Crystal & Space group & Case & Method & Remark & (0/−1) defect level above the top of the valence band [eV] \\
\hline
hexagonal Y3CuGeS7 & P63, no. 173 & Sb dopant on a Ge site (SbGe) & ML-r²SCAN with HSE06 band edges & further charges may be stable & 1.71 \\